Estimates for ideal, clean interfaces

Calculations on P63/mmc Tb(0001) on R-3m RbYS2(10-11) with surrogate r2SCAN+rVV10 (remark: this method failed a lab check: work of separation) yield a work of separation per unit area of 0.93 J m⁻².
With surrogate r2SCAN+rVV10, we obtain for hexagonal NiSb(0001) deposited on rhombohedral Bi2Te3(0001) (remark: this method failed a lab check: work of separation) a work of separation per unit area of 1.4 J m⁻².
With surrogate r2SCAN+rVV10, we obtain for hexagonal Co(0001) deposited on tetragonal La2BiO2(103) a work of separation per unit area of 1.72 J m⁻².
Calculations on tetragonal MgF2(110) deposited on cubic CeO2(110) with surrogate r2SCAN+rVV10 yield a work of separation per unit area of 0.78 J m⁻².
With surrogate r2SCAN+rVV10, we obtain for orthorhombic ZrGe2(010) deposited on cubic YbIn(111) a work of separation per unit area of 2.12 J m⁻².
With surrogate r2SCAN+rVV10, we obtain for Pm-3m VRh3(100) on P42/n Hf3Ge(110) a work of separation per unit area of 5.61 J m⁻².
Calculations on Im-3m Ta(100) on Pnma Ca3AsN(100) with surrogate r2SCAN+rVV10 (remark: this method failed a lab check: work of separation) yield a work of separation per unit area of 1.63 J m⁻².
With surrogate r2SCAN+rVV10, we obtain for tetragonal TiAlN2(001) [rock salt (100)] deposited on trigonal La2O2S(0001) (remark: this method failed a lab check: work of separation) a work of separation per unit area of 1.46 J m⁻².
With surrogate r2SCAN+rVV10, we obtain for Pm-3m LaCd(111) on Fm-3m BaF2(111) (remark: this method failed a lab check: work of separation) a work of separation per unit area of 0.65 J m⁻².
With surrogate r2SCAN+rVV10, we obtain for the Mo-terminated SrMoO3(001)–Ga(010) interface (remark: this method has passed no lab check, and failed one on pairs that react) an interface separation energy of 1.5 J m⁻².
Calculations on P63/mmc AlTi4N3(0001) on P63/mmc NiAs(10-11) with surrogate r2SCAN+rVV10 yield a work of separation per unit area of 4.49 J m⁻².
With surrogate r2SCAN+rVV10, we obtain for tetragonal W2B(101) deposited on hexagonal MoN(10-11) a work of separation per unit area of 5.25 J m⁻².
Calculations on hexagonal Mg(0001) deposited on tetragonal Cu2CdSnTe4(101) with surrogate r2SCAN+rVV10 (remark: this method failed a lab check: work of separation) yield a work of separation per unit area of 1.07 J m⁻².
With surrogate r2SCAN+rVV10, we obtain for F-43m BN(111)B on R-3 ZnTiO3(0001) a work of separation per unit area of 3.02 J m⁻².
With surrogate r2SCAN+rVV10, we obtain for cubic MgPd(100) deposited on tetragonal Zr9S2(001) a work of separation per unit area of 3.92 J m⁻².
With surrogate r2SCAN+rVV10, we obtain for cubic Au(111) deposited on cubic CoSi2(110) a work of separation per unit area of 2.58 J m⁻².